Rough figures, taken from calculations and perturbed at random

With approximate HSE06, we obtain for the 1NN complex of a single Ag atom replacing Zn with Sn at a site normally held by Zn in wurtzite ZnO (P63mc) an energy released by the reaction Ag_Zn(0) + Sn_Zn(+2) → Ag_Zn–Sn_Zn(+2) of 0.72 eV.

With approximate HSE06, we obtain for a nearest-neighbor pair of Ga in place of one Ge atom and Al at a Ge site in rutile GeO2 (P42/mnm) (remark: the host may rearrange around Al_Ge–Ga_Ge(+1)) an energy of the +1/0 transition below the conduction band bottom of 3.92 eV.

Calculations on the 1NN complex of Y occupying one Zr site with substitutional Ta on the Hf site in HfZrO4 (Pc) (an ordered alloy) with approximate HSE06 yield a binding energy for Ta_Hf(+1) + Y_Zr(0) → Ta_Hf–Y_Zr(+1) of 0.2 eV.

Calculations on Zr on Al's site next to a vacancy of N in wurtzite AlN with approximate HSE06 yield an equilibrium binding energy at the valence band's top of -1.43 eV.

With approximate HSE06, we obtain for the Au_Si-Na_i complex in silicon a binding energy of the neutral pair of 1.27 eV.

With approximate HSE06, we obtain for substitutional Cd on the Ga site next to substitutional Cd on the Ga site in wurtzite GaN a thermodynamic 0/-1 level above the valence band of 0.44 eV.

Calculations on the Be_C-Ge_C pair in diamond (C) with approximate HSE06 yield a E_B (neutral) of 3.17 eV.

Calculations on the first-neighbour pair formed by the Ga-on-Al substitution and the C-on-Al substitution in α-Al2O3 (R-3c) with approximate HSE06 yield a binding energy (positive if they attract) (C_Al(+1) + Ga_Al(0) → C_Al–Ga_Al(+1)) of 0.36 eV.

Calculations on Mg on the Zr site next to Mg in place of one Zr atom in monoclinic ZrO2 with approximate HSE06 (remark: the host may rearrange around Mg_Zr–Mg_Zr(0)) yield a binding energy of the neutral pair of 1.21 eV.

Calculations on P on interstitial sites with charge +5 in In2O3 (Ia-3) (bixbyite) with approximate r2SCAN (remark: r2SCAN's barrier changed by -0.57 eV from the smaller supercell to the larger, so it may not be converged in the cell's size) yield a long-range migration barrier (in all three dimensions) of 2.1 eV.

Calculations on N on O's site next to Si on Hf's site in monoclinic HfO2 with approximate HSE06 (remark: some electrons of N_O–Si_Hf(-3) may be the host's own; some electrons of Si_Hf(-2) may be the host's own) yield a binding energy with the Fermi level at the conduction band's bottom of -0.88 eV.

Calculations on the B_C-F_C pair in 4H-SiC with approximate HSE06 yield a E_B (neutral) of 2.81 eV.

Calculations on Cu substituting for Ga paired with Si in place of one Ga atom in zinc-blende GaAs (F-43m) with approximate HSE06 yield a binding energy (positive if they attract) (Fermi level at mid-gap) of 1.06 eV.

With approximate HSE06, we obtain for a silicon atom occupying a nitrogen site beside a P_Si substitution in β-Si3N4 (remark: P_Si–Si_N(0) can rearrange into a lower defect; P_Si–Si_N can rearrange into a lower defect) a binding energy in the neutral charge state of 4.55 eV.

Calculations on F at an O site in α-quartz SiO2 with approximate HSE06 yield a charge transition level (+1/-1) below the conduction band minimum of 2.43 eV.

With approximate HSE06, we obtain for a nearest-neighbor pair of a missing P atom and S in place of one P atom in zinc-blende GaP (remark: S_P–v_P(-1) can rearrange into a lower defect; the host may rearrange around S_P–v_P(-1); S_P–v_P can rearrange into a lower defect; v_P can rearrange into a lower defect) a binding energy of the pair in charge state -1 of 1.22 eV.